Estimates, from a fitted model

# ML-estimated elastic stiffness constant C12 [gigapascals]; ML-estimated rigidity modulus [GPa]; ML-estimated Debye temperature [K]
Fe4.1Ni2.9 = 124, 56, 380
Pt0.7Ti0.3O2 = 227, 96, 454
TiGe = 92, 77, 473
RuCuO3 = 164, 62, 434
Fe2B2Si = 139, 129, 720
ZrC0.384Ga0.576 = 73, 85, 431
Mo3Sb4.4Te2.6 = 65, 57, 273
K10H16Pd3 = 9.9, 11.8, 273